compound & space group & theory & remark & result \\
\hline
hexagonal Zr2N2S(0001) with a cubic TbZn(110) overlayer & - & ML-r²SCAN+rVV10 with HSE06 band edges & this method failed a lab check; 4f levels left out & n-type Schottky barrier height -0.23 eV \\
CoAl(110) in contact with BiOCl(001) & - & ML-r²SCAN+rVV10 & this method failed a lab check & interface separation energy 0.36 J/m2 \\
tetragonal Sn2CuY & P4/nmm, No. 129 & ML-DFT (r2SCAN) & - & electrical resistivity at 300 K 24.7 μΩ cm \\
rhombohedral Mn2Zr3Y2C6 & R-3m, No. 166 & ML-DFT (r2SCAN) & - & shear modulus G 113 GPa \\